## RaCd2As2 [P-3m1]
ML-r²SCAN+rVV10 results
mean electron effective mass: 0.077 m_e

## 1L-WSSe (S side down)/Zn(0001)
ML-r²SCAN+rVV10 with HSE06 band edges results
remark: this method failed a lab check
electron barrier: 0.37 eV

## Rh4PdZn5 [P4/mmm]
ML-r2SCAN results
formation energy: -0.47 eV/atom

## MgCrN2 [R-3m]
ML-r2SCAN results
phonon-limited resistivity at 300 K: 84 μΩ cm

## (201)-oriented Nb6NiCu surface [Pm-3]
ML-r2SCAN results
work function: 4.04 eV

## Ag3VTe3Se [R3m]
ML-r2SCAN results
electronic permittivity: 7.72

## AgAl(SeO4)2 [P-3m1]
ML-r2SCAN results
predicted band gap: 2.95 eV

## FeAs3O9 [P21/c], (010) surface, from the bulk band edges
ML-r2SCAN results
ionization energy: 9.73 eV

## Cs2BaSn2Se4 [C2/m]
ML-r2SCAN results
electronic permittivity by r2SCAN: 6.23

## Sr2Cu(BO3)2 [C2/m]
ML-r²SCAN+U results
mean electron effective mass: 7.7 m_e

## Pd(001) on a SrO-terminated SrTiO3(001) (cubic perovskite type) substrate
ML-r²SCAN+rVV10 results
remark: this method failed a lab check
work of separation: 1.14 J/m²

## Cd(0001) on an YAlO3(100) (orthorhombic perovskite type) substrate
ML-r²SCAN+rVV10 with HSE06 band edges results
electron barrier: 3.03 eV